formula  symmetry  case  method  remark  result
CaVAs<sub>2</sub>Pd<sub>6</sub>  P6<sub>3</sub>/mmc  -  ML-DFT (r2SCAN)  -  intrinsic resistivity at 300 K 74 uOhm cm
I4/mmm Ca2ZnN2(001) on R-3m Sb2Te3(0001)  -  -  ML-r²SCAN+rVV10 with HSE06 band edges  -  VBO (film − the substrate) 0.2 eV
FeMg<sub>2</sub>O<sub>4</sub>  Pmma  (001) slab  ML-DFT (r2SCAN)  -  specific surface energy 0.9 J m⁻²
In<sub>2</sub>O<sub>3</sub>-SiO<sub>2</sub> glass (43.9 mol% In<sub>2</sub>O<sub>3</sub>, balance SiO<sub>2</sub>)  -  -  ML-r²SCAN+rVV10  a learned potential made the glass  ΔE<sub>form</sub> -2.3 eV per atom
Sr6TiCu2  Immm  -  ML-DFT (r2SCAN)  -  intraband plasma frequency 1.5 eV
amorphous Zn56Ta44 oxide  -  -  ML-r²SCAN+rVV10  a learned potential made the glass  density 7.0 g/cc
LiZrIrSn  F-43m  -  ML-DFT (r2SCAN)  -  shear modulus 76 GPa
cubic cesium tellurium chloride (100) covered by tetragonal silver zinc tin sulfide (001), coincidence cell 3  -  -  ML-r²SCAN+rVV10  this method failed a lab check  separation work 0.3 J m⁻²
Fdd2 TiP2S6(110) on Fd-3m Si(110)  -  -  ML-r²SCAN+rVV10  this method failed a lab check  separation work 0.9 J m⁻²
Ga<sub>0.4375</sub>In<sub>0.5625</sub>Sb/AlP<sub>0.0625</sub>As<sub>0.9375</sub> interface (substrate: GaAs(110))  -  -  ML-HSE06+SOC  this method failed a lab check  VBO (first layer − the second layer) 2.0 eV
K2PbZnO4  P2/c  (001) surface  ML-DFT (r2SCAN)  -  E<sub>vac</sub> − E<sub>VBM</sub> 2.9 eV
AlPd on a zirconia substrate, with 4.5 O/nm² at the interface  -  -  ML-DFT (r2SCAN)  a learned potential made the glass  ideal work of separation with unrelaxed surfaces 3.8 J m⁻²